a-Si₀.₇₉Al₀.₂₁O₀.₇₅₈N₀.₇₅₈; ML-r²SCAN+rVV10 (remark: a learned potential made the glass); energy of formation from the elements: -1.97 eV atom⁻¹
Ag2HgSnSe4 (space group P-4m2); ML-r²SCAN+rVV10 (remark: without LO-TO splitting); highest-frequency Γ mode without LO–TO splitting: 229 cm⁻¹
monolayer Bi2Te3 on Cd(0001); ML-r²SCAN+rVV10; ideal work of separation (unrelaxed): 0.47 J/m^2
rhombohedral IrMgBa₂O₆ (space group R3̄c, rhombohedral); ML-r²SCAN; estimated band gap: 0.71 eV
Hf(0001) on LiTaO3(10−10) (lithium niobate structure); ML-r²SCAN+rVV10 with HSE06 band edges; n-type SBH: 0.66 eV
In0.1875Al0.125Ga0.6875As0.8125P0.1875/GaAs0.8125P0.0625Sb0.125 on GaAs(001); ML-HSE06 + SOC (remark: this method failed a lab check); conduction band offset of GaAs₀.₈₁₂₅P₀.₀₆₂₅Sb₀.₁₂₅ with respect to In₀.₁₈₇₅Al₀.₁₂₅Ga₀.₆₈₇₅As₀.₈₁₂₅P₀.₁₈₇₅: -0.03 eV
amorphous SiO2/HfO2 with an oxide layer of 50% Mg and 50% Ta; ML-r²SCAN (remark: a learned potential made the glass; this method failed a lab check; the HfO2 is largely crystalline); ΔVth: -0.162 V
a-Ti₀.₈₇Mg₀.₁₃O₀.₅₉₂N₀.₈₅₂; ML-r²SCAN+rVV10 (remark: a learned potential made the glass); energy of formation from the elements: -2.19 eV atom⁻¹
Bi₂TeSe₂ (2L); ML-r²SCAN+rVV10 (remark: this method failed a lab check); work of separation: 0.291 J/m^2
cubic LaMg (100) grown on rock-salt TbN (100); ML-r²SCAN+rVV10 (remark: this method failed a lab check); work of separation: 1.35 J/m^2
tetragonal WN₂ (space group I4̄2d, tetragonal), nitrogen-site carbon; ML-r²SCAN with HSE06 band edges (remark: further charges may be stable); (1−/0) defect level above the top of the valence band: 0.89 eV
monoclinic Pt₂IrCa₈ (space group Cm, monoclinic); ML-r²SCAN; estimated band gap: 0.00 eV
monoclinic Au₅Ni₂BiO₁₂ (space group Cm, monoclinic), pair of Ni_Au and Au_Ni antisite defects, charge: 0; ML-r²SCAN; energy required to interchange two atoms on nearby lattice sites: 0.59 eV
chalcopyrite-type CuPN₂ (110)/hexagonal SrCuAs (112̄0) interface, lattice match 2; ML-r²SCAN+rVV10 with HSE06 band edges; valence band offset of CuPN₂ with respect to SrCuAs: -1.45 eV
P63/mmc Nb2GaC(0001) on P4/nmm Bi2OS2(001), fit 2; ML-r²SCAN+rVV10 (remark: this method failed a lab check); work of separation: 3.13 J/m^2
BaCa2O3 (space group Immm); ML-r²SCAN; high-frequency dielectric constant ε∞: 3.72
AuPb₂/O-terminated diamond (111) Schottky contact; ML-r²SCAN; areal energy density of the interface: -1.48 J/m^2
trigonal WSeS (space group P3̄m1, trigonal); ML-r²SCAN+D4; direction-averaged phonon thermal conductivity of the isotopically pure crystal at 300 K from the Boltzmann transport equation with r2SCAN: 76 W/(m·K)
orthorhombic Sr₁₅Ge₄Bi₂Te₆ (space group Cmce, orthorhombic); ML-r²SCAN+rVV10; formation energy: -1.37 eV atom⁻¹
monoclinic HfS₃ (001) grown on α-Bi₂Ti₄O₁₁ (201); ML-r²SCAN+rVV10 (remark: this method failed a lab check); work of separation: 0.29 J/m^2
a-(TeO₂)₀.₅₆₈(ZnO)₀.₂₀₈(In₂O₃)₀.₀₉₃(WO₃)₀.₁₃₁; ML-r²SCAN (remark: a learned potential made the glass); static dielectric constant ε0: 17.7
trigonal Y₂HoO₄ (space group P3̄m1, trigonal); ML-r²SCAN (remark: 4f levels left out); estimated band gap: 0.00 eV
orthorhombic Pt₃Ni₃Co₂Fe (space group Pmmm, orthorhombic); ML-r²SCAN; formation energy: -0.14 eV atom⁻¹
amorphous HfO₂ with a crystalline Ta₃HfN₄ overlayer; ML-r²SCAN (remark: a learned potential made the glass); work of separation W_sep without relaxation: 1.23 J/m^2